Estimated by a model fitted to DFT

I4/mmm TaNi2(001) on P-6m2 WN(0001)
functional: ML-r2SCAN+rVV10
interfacial work of separation: 5.73 J m⁻²